Estimated by a model fitted to DFT

Task: estimate the ML-HSE result for a nearest-neighbor Lu_Hf–Si_O pair in baddeleyite-type HfO2.
Answer: binding energy (positive if they attract) (Lu_Hf(-1) + Si_O(+1) → Lu_Hf–Si_O(0)) 0.64 eV

Task: estimate the ML-predicted HSE result for a nearest-neighbor N_Si–Si_i pair in diamond cubic Si.
Answer: binding energy (positive if they attract) (between neutral defects) 3.06 eV

Task: estimate the estimated HSE result for C on O's site next to I on O's site in monoclinic ZrO2 (P21/c).
Answer: binding energy (positive if they attract) (C_O(-2) + I_O(+1) → C_O–I_O(-1)) 0.86 eV

Task: estimate the ML-HSE result for a nearest-neighbor Se_C–V_C pair in 4H-SiC.
Answer: binding energy (positive if they attract) (Se_C(0) + v_C(0) → Se_C–v_C(0)) 2.84 eV

Task: estimate the estimated HSE result for a nearest-neighbor Ca_Al–Al_i pair in alpha-Al2O3.
Answer: binding energy (positive if they attract) (Ca_Al(-1) + Al_i(+3) → Ca_Al–Al_i(+2)) 2.03 eV